Estimates, from a fitted model

K2CrH2O3F4 shows an ML-estimated volume per atom of around 14.05 Å³.
The ML-estimated volume per atom V₀ of NaNdAs4O12 is usually quoted as 13.70 Å³/atom.
Answer: the room-temperature ML-estimated volume per atom of TiAsSe2 is 21 Å³.
The ML-estimated atomic volume of Ca2Y2MnSi4H2O16 is on the order of 11.89 Å³.
The ML-estimated mean atomic volume exhibited by Sr2Gd2Ge4O13 is 14.0 Å³.
The ML-estimated volume per atom of Cs4In2Ge8O21 is of order 16.5 Å³.
Meanwhile, the ML-estimated mean atomic volume of CaSiTeO6 is 11.81 Å³.
Importantly, the ML-estimated volume per atom of PCdRbO4 (Pnma) is 15.48 Å³.
As discussed, the ML-estimated volume per atom of TlHg2I5 is 40.1 Å³.
In addition, the ML-estimated volume per atom V₀ of SiHg2N2Cl2 is 18.46 Å³.
One useful number: Fe0.995Al0.005O has an ML-estimated volume per atom V₀ of 9.94 Å³/atom.
ML-estimated mean atomic volume of Zn2Sb2O7 (C2/c) at 300 K: 11.6 Å³